In place of calculations or measurements, all entries below give a machine-learned model's estimate of what the named method would yield. Some random noise has been added.

The short answer is that the estimated HSE06 neutral-state binding energy for Sb at a site normally held by O adjacent to the W_Ti substitutional defect in anatase TiO2 is -0.5 eV.
Note on a single Cd atom replacing Si with one H atom in an interstitial position as its nearest neighbour in α-quartz SiO2: binding energy (separated minus paired, all defects neutral) with estimated HSE06 is 6.3 eV.
Q: What is the estimated HSE06 binding energy (drop in energy from two distant neutral defects to one neutral pair) for the first-neighbour pair formed by substitutional S on the Sb site and an extra N atom between lattice sites in GaSb (F-43m)? A: 1.1 eV.
With exchange and correlation described by estimated HSE06, the pair binding energy for the 1NN complex of one C atom in an interstitial position with substitutional In on the Zr site in HfZrO4 (remark: all defects neutral) is 2.39 eV.
Note on one vanadium atom in place of a host Sc atom as a nearest neighbour of one C atom in an interstitial position in bixbyite Sc2O3: pairing energy (isolated neutral defects minus neutral pair, positive if bound) with estimated HSE06 is 4.5 eV.
In estimated HSE06, the binding energy (energy released when two neutral defects form a neutral pair) associated with an empty F lattice site in CaF2 after capturing the N_i defect is 5.5 eV.
Based on estimated HSE06, the pair binding energy for Sr occupying one Si site next to Ag occupying one Si site in Si3N4 (remark: all defects neutral) is estimated at 1.7 eV.
Here the neutral-pair binding energy (positive when the pair is more stable than its separate neutral parts) for Br at a site normally held by C adjacent to an interstitial Nb atom in SiC (P63mc) is given by estimated HSE06 as about 1.49 eV.
When the W adatom with one Cl atom adsorbed on the sheet as its nearest neighbour in monolayer MoSe2 is treated with estimated HSE06, the binding energy (neutral pair relative to its separate neutral parts, positive if bound) is about 2.0 eV.
Estimated HSE06 defect binding energy (pair and separate parts all uncharged, positive means bound) for the first-neighbour pair formed by the H_S substitutional defect and Ba substituting for W in monolayer WS2: 2.8 eV.
